Estimates, from a fitted model

compound | ML-estimated Debye temperature [K]
Gd2Cd3Cu9P7 = 280
HfP2S2 = 260
PtRh3 = 420
S0.06Se0.94 = 150
Al21Ni8 = 550
LaBAu3 = 190
Nd2Hf1.92Mo0.08O7 = 450
Cu(NiSe)2 = 260
Mg2Pd3As = 270
CrN2 = 1000
LuAlAu4 = 190
Mg2ZnP2 = 430
S2Ni0.17Fe0.83 = 540
SnReNb = 270
LaNi2As1.7Ga0.3 = 320
ordered Na0.5Li1.5Ge3 = 300